{"formula": "amorphous Si84Hf16 oxynitride with 81% N", "xc": "ML-r²SCAN+rVV10", "remark": "a learned potential made the glass", "formation energy per atom [eV/atom]": -1.49}
{"formula": "BiGaBaOx glass (Bi:Ga:Ba = 59:36:5)", "xc": "ML-r²SCAN+rVV10", "remark": "a learned potential made the glass", "formation energy per atom [eV/atom]": -1.58}
{"formula": "amorphous Sr62La19Zr10Si9 oxide", "xc": "ML-r²SCAN+rVV10", "remark": "a learned potential made the glass", "formation energy per atom [eV/atom]": -3.28}
{"formula": "Al-Ba-Si-O-N glass (cation ratio Al:Ba:Si = 80:12:8, N/(N+O) = 0.19)", "xc": "ML-r²SCAN+rVV10", "remark": "a learned potential made the glass", "formation energy per atom [eV/atom]": -2.82}
{"formula": "amorphous Sn54Ga26Sb20 oxide", "xc": "ML-r²SCAN+rVV10", "remark": "a learned potential made the glass", "formation energy per atom [eV/atom]": -1.76}
{"formula": "Ge–Si–S glass (49 at.% Ge, 25 at.% Si and 26 at.% S)", "xc": "ML-r²SCAN+rVV10", "remark": "a learned potential made the glass", "formation energy per atom [eV/atom]": -0.05}
{"formula": "In–Ga–Ge glass (51 at.% In, 11 at.% Ga and 38 at.% Ge)", "xc": "ML-r²SCAN+rVV10", "remark": "a learned potential made the glass", "formation energy per atom [eV/atom]": 0.10}
{"formula": "In–Te–Se glass (15 at.% In, 23 at.% Te and 62 at.% Se)", "xc": "ML-r²SCAN+rVV10", "remark": "a learned potential made the glass", "formation energy per atom [eV/atom]": -0.14}
{"formula": "amorphous Ge19Sn15Te66", "xc": "ML-r²SCAN+rVV10", "remark": "a learned potential made the glass", "formation energy per atom [eV/atom]": 0.00}
{"formula": "Co–Hf–Ni–Ta glass (65 at.% Co, 17 at.% Hf, 13 at.% Ni and 5 at.% Ta)", "xc": "ML-r²SCAN", "remark": "a learned potential made the glass", "formation energy per atom [eV/atom]": -0.06}
{"formula": "B-Al-Si-O-N glass (cation ratio B:Al:Si = 38:31:31, N/(N+O) = 0.24)", "xc": "ML-r²SCAN+rVV10", "remark": "a learned potential made the glass", "formation energy per atom [eV/atom]": -2.37}
{"formula": "amorphous In47Ba31Al22 oxynitride with 40% N", "xc": "ML-r²SCAN+rVV10", "remark": "a learned potential made the glass", "formation energy per atom [eV/atom]": -1.76}